{"formula": "NiAs deposited on 6H-SiC(0001)", "xc": "ML-r2SCAN with HSE06 band edges", "remark": "this method failed a lab check", "ΦBn [eV]": 0.92}
{"formula": "NbH2 deposited on O-terminated diamond(001)", "xc": "ML-r2SCAN with HSE06 band edges", "remark": "this method failed a lab check", "ΦBn [eV]": 3.63}
{"formula": "ZrCu5 on Cd2SeTe(001)", "xc": "ML-r2SCAN with HSE06 band edges", "remark": "this method failed a lab check", "ΦBn [eV]": -0.03}
{"formula": "ScAg4 deposited on β-Ga2O3(001)", "xc": "ML-r2SCAN with HSE06 band edges", "remark": "this method failed a lab check", "ΦBn [eV]": 0.01}
{"formula": "PdSb2 deposited on diamond(001)", "xc": "ML-r2SCAN with HSE06 band edges", "remark": "this method failed a lab check", "ΦBn [eV]": 4.39}
{"formula": "Pd5In3 deposited on Si(001)", "xc": "ML-r2SCAN with HSE06 band edges", "remark": "this method failed a lab check", "ΦBn [eV]": 0.62}
{"formula": "ScRu deposited on BAs(110)", "xc": "ML-r2SCAN with HSE06 band edges", "remark": "this method failed a lab check", "ΦBn [eV]": 1.40}
{"formula": "Re2P deposited on O-terminated diamond(001)", "xc": "ML-r2SCAN with HSE06 band edges", "remark": "this method failed a lab check", "ΦBn [eV]": 3.14}
{"formula": "HfNi2Ga deposited on CdZnTe2(110)", "xc": "ML-r2SCAN with HSE06 band edges", "remark": "this method failed a lab check", "ΦBn [eV]": 0.43}
{"formula": "YPt2 deposited on AlGaN2(0001)", "xc": "ML-r2SCAN with HSE06 band edges", "remark": "this method failed a lab check", "ΦBn [eV]": 1.99}
{"formula": "HfNi2Ga deposited on H-terminated diamond(110)", "xc": "ML-r2SCAN with HSE06 band edges", "remark": "this method failed a lab check", "ΦBn [eV]": 4.91}
{"formula": "NbGa3 deposited on Si(111), with In segregated at the interface", "xc": "ML-r2SCAN with HSE06 band edges", "remark": "this method failed a lab check", "ΦBn [eV]": 0.59}
{"formula": "Hf3Ge2 on 4H-SiC(000-1)", "xc": "ML-r2SCAN with HSE06 band edges", "remark": "this method failed a lab check", "ΦBn [eV]": 1.19}
{"formula": "HfMo2 deposited on O-terminated diamond(111)", "xc": "ML-r2SCAN with HSE06 band edges", "remark": "this method failed a lab check", "ΦBn [eV]": 3.58}
{"formula": "TiAl2 deposited on diamond(111)", "xc": "ML-r2SCAN with HSE06 band edges", "remark": "this method failed a lab check", "ΦBn [eV]": 4.07}
{"formula": "PtSn2 deposited on Ga2AsP(001)", "xc": "ML-r2SCAN with HSE06 band edges", "remark": "this method failed a lab check", "ΦBn [eV]": 1.23}
{"formula": "Sc2Pt deposited on GaN(000-1)", "xc": "ML-r2SCAN with HSE06 band edges", "remark": "this method failed a lab check", "ΦBn [eV]": 0.52}
{"formula": "ErAu on ZnTe(001)", "xc": "ML-r2SCAN with HSE06 band edges", "remark": "this method failed a lab check; 4f levels left out", "ΦBn [eV]": 0.74}
{"formula": "Pt5Ga3 deposited on CdSe(0001)", "xc": "ML-r2SCAN with HSE06 band edges", "remark": "this method failed a lab check", "ΦBn [eV]": 0.07}
{"formula": "V deposited on 3C-SiC(001)", "xc": "ML-r2SCAN with HSE06 band edges", "remark": "this method failed a lab check", "ΦBn [eV]": 0.20}
{"formula": "Hf2Si deposited on O-terminated diamond(001)", "xc": "ML-r2SCAN with HSE06 band edges", "remark": "this method failed a lab check", "ΦBn [eV]": 2.88}
{"formula": "ScRh3 deposited on InAs(110)", "xc": "ML-r2SCAN with HSE06 band edges", "remark": "this method failed a lab check", "ΦBn [eV]": -0.49}
{"formula": "Sc3RuC4 deposited on Si(110), with F segregated at the interface", "xc": "ML-r2SCAN with HSE06 band edges", "remark": "this method failed a lab check", "ΦBn [eV]": 0.38}
{"formula": "Re2P deposited on In2AsP(001)", "xc": "ML-r2SCAN with HSE06 band edges", "remark": "this method failed a lab check", "ΦBn [eV]": -0.03}